Learned estimates of DFT results for possibly hypothetical materials.

AsGe4Te3Zr4 [P4mm, no. 99] by ML-DFT (r2SCAN) => density 7.25 g/cm³
NaCoLaF6 [P42nm], at 300 K by ML-r²SCAN+U => lattice thermal diffusivity 0.70 mm²/s
Au3SiSr [I4mm, no. 107] by ML-DFT (r2SCAN) => rms Fermi velocity 7.06 ×10⁵ m/s
C6H7NO3S [Pca21, no. 29] by ML-DFT (r2SCAN) => hole Frohlich coupling 5.7
Mg2WO5 [C2/c] by ML-DFT (r2SCAN) => electron polaron binding 326 meV
Ag2STe3Y2 [C2, no. 5] by ML-r²SCAN+rVV10 and r²SCAN => largest shear thickness coupling k2 1.9 %
CoHfZrCu [P4mm] by ML-DFT (r2SCAN) => interband ε2 (0.75 eV) 46.7
Ba3In2MoO9 [P-3m1] by ML-r²SCAN shifted to the HSE06 gap => estimated onset above band gap 0.175 eV
cadmium(II) selenide [P6422, no. 181] by ML-r²SCAN+rVV10 and r²SCAN => strongest infrared line 144 cm-1
BaWO4 (001) deposited on BaSrTi2O6 (110) [perovskite (100)], lattice match 2 by ML-r²SCAN+rVV10 => shortest distance across 2.11 Å
AlCrRa2Te5 [Cmc21, no. 36] by ML-r²SCAN+rVV10 => distance to the next conduction band of its spin 0.08 eV
Se6SrTa3 [P63/mcm, no. 193] by ML-r²SCAN+rVV10 => reflectance (650 nm) 32.6 %
Zn2VO3(PO4) [Cm] by ML-DFT (r2SCAN) => strongest infrared line 935 cm-1
Ca3Pd2Ga9 [Immm] by ML-DFT (r2SCAN) => width of hyperbolic range 0.000 eV
ZrMnC2 [Pnma] by ML-DFT (r2SCAN) => lowest plasmon 16.6 eV
Al2Rh8Sb [C2/m, no. 12] by ML-DFT (r2SCAN) => interband ε2 (3 eV) 14.2
Cl3HTi [Ima2, no. 46] by ML-r²SCAN+rVV10 shifted to the HSE06 gap => birefringence at 589 nm 0.202
CsO5SnTe [C2/c, no. 15] by ML-DFT (r2SCAN) => density 5.64 g/cm³
CaNpSiPt3O12 [Cmmm] by ML-r²SCAN shifted to the HSE06 gap => refractive index at long wavelengths 2.54
glassy Ge0.94B0.06O1.97 by ML-r²SCAN+rVV10 (remark: a learned potential made the glass) => mean bond length 1.734 Å
Al4PdPt2Sr [P4/mmm, no. 123] by ML-DFT (r2SCAN) => interband ε2 (1.5 eV) 18.0
Al2Cu2Se3Te [C2, no. 5] by ML-DFT (r2SCAN) => largest longitudinal e 0.05 C/m²
I6PbRb2Sr [P4/mmm, no. 123] by ML-DFT (r2SCAN) => r2SCAN gap without the coupling 2.31 eV
In3Mg3Pd2Rh [P-62m, no. 189] by ML-DFT (r2SCAN) => lowest plasmon 12.3 eV